Surrogate-model predictions

Within ML-estimated HSE06, the S–C complex (S_O–C_i) in monoclinic ZrO2 is found to have an association energy (Fermi level at the host's own trapped hole's level, energy cost of separating the pair) of -3.87 eV.
Within ML-predicted HSE06, the Be–Cr complex (Be_Si–Cr_i) in 4H-SiC (remark: shallow levels aren't counted) is found to have a (1-/0) charge transition level above the VBM of 2.14 eV.
Within ML-HSE06, the vacancy–Fe complex (V_Si–Fe_i) in alpha-quartz SiO2 [P3_221, no. 154] (remark: shallow levels aren't counted) is found to have a (2-/1-) charge transition level above the VBM of 4.87 eV.
The C–Ge complex (C_Hf–Ge_Si) in zircon-type HfSiO4 was studied in ML-HSE06 (remark: shallow levels aren't counted), where its (0/1+) charge transition level above the VBM equals 0.87 eV.
The Cu–Ni complex (Cu_i–Ni_i) in cubic diamond (C) was studied in ML-predicted HSE06, where its association energy (neutral defects, energy cost of separating the pair) equals 1.57 eV.
Within estimated HSE06, the C–S complex (C_N–S_N) in orthorhombic Si2N2O [Cmc2_1, no. 36] is found to have an association energy (C_N[0] + S_N[1+] → (C_N-S_N)[1+], energy cost of separating the pair) of 0.12 eV.
Within ML-predicted HSE06, the La–Sn complex (La_Al–Sn_Al) in sapphire (Al2O3) is found to have an association energy (neutral defects, energy cost of separating the pair) of 0.18 eV.
Within ML-estimated HSE06, Fe on Hf's site next to Zr on Hf's site in monoclinic HfO2 [P21/c] (remark: shallow levels aren't counted) is found to have a (2-/1-) charge transition level above the VBM of 3.38 eV.
The Ca–P complex (Ca_Ga–P_Ga) in GaN (gallium nitride) was studied in ML-HSE06, where its association energy (neutral defects, energy cost of separating the pair) equals 3.65 eV.
Within ML-HSE06, the P–vacancy complex (P_In–V_O) in bixbyite In2O3 [Ia-3, no. 206] (remark: shallow levels aren't counted) is found to have a (2+/4+) charge transition level above the VBM of 1.85 eV.
The Fe–N complex (Fe_Al–N_i) in AlAs (aluminum arsenide) was studied in ML-predicted HSE06, where its association energy (Fe_Al[0] + N_i[1-] → (Fe_Al-N_i)[1-], energy cost of separating the pair) equals 0.45 eV.
The F–H complex (F_i–H_i) in MgO (magnesium oxide) was studied in estimated HSE06, where its association energy (F_i[1-] + H_i[1-] → (F_i-H_i)[2-], energy cost of separating the pair) equals -0.15 eV.
Within surrogate HSE06, the Ge–O complex (Ge_B–O_i) in c-BAs is found to have an association energy (p-type limit, E_F = E_v, energy cost of separating the pair) of -0.08 eV.
Diffusion of interstitial H in bulk 2H-MoS2 (q = -1) was studied in estimated r²SCAN, where its migration barrier equals 0.67 eV.
Diffusion of interstitial Sr in hexagonal BN (q = +2) was studied in ML-r²SCAN, where its migration barrier equals 0.49 eV.
The Cl–Cr complex (Cl_O–Cr_i) in ZnO (zinc oxide) was studied in surrogate HSE06, where its association energy (Cl_O[1+] + Cr_i[3+] → (Cl_O-Cr_i)[4+], energy cost of separating the pair) equals -1.65 eV.